Estimated by a model fitted to DFT

ML-estimated r²SCAN+rVV10 gives a film of LaRh(010) [Cmcm] on CaMg$_{2}$Sb$_{2}$(0001) [P-3m1] (remark: this method failed a lab check: work of separation) a work of separation of 1.19 J/m².